Estimates, from a fitted model

ML-estimated stiffness coefficient C11 [GPa]:
Ge3W5 is 410
calcium manganese tantalum oxide Ca$_3$MnTa$_2$O$_9$ is 240
strontium arsenide Sr$_5$As$_3$ is 80
Ti-Sc compound Ti$_{0.7}$Sc$_{0.3}$ is 130
Fe0.98Co0.02Ge7 is 150
strontium lithium fluoride SrLiF$_3$ is 130
O9Sb2Sr3Zn is 220
yttrium iron vanadium silicide Y$_2$FeV$_4$Si$_2$ is 180